Surrogate-model predictions

Crystal, Space group, System, Method, Remark, Result
2H-WS2, P63/mmc, As on W's site next to interstitial Cr, ML-predicted HSE, shallow levels aren't counted, E(0/+) - E_VBM 1.2 eV
CdTe, F-43m, "N migration by the interstitial mechanism, zinc-blende, charge -2", ML-predicted r²SCAN, -, migration barrier 1.06 eV
hexagonal La2O3, "P-3m1, No. 164", "diffusion of interstitial Be, q=0", ML-HSE, -, migration barrier 1.06 eV
tetragonal ZrO2, "P4_2/nmc, No. 137", "Zr-vacancy-assisted migration of Zr-site Al, q=-5", ML-r²SCAN, -, migration barrier 2.57 eV